According to ML-r²SCAN+rVV10, CsRb₂TeF₂ (P2) has an effective mass of a hole (m*h) of 3.3 m_0.